Rough figures, taken from calculations and perturbed at random

| compound | system | theory | kinetic barrier to long-range diffusion (in all three dimensions) [eV] |
|---|---|---|---|
| cubic BN | Ti_B–V_B pair in the -2 charge state | approximate r2SCAN | 4.69 |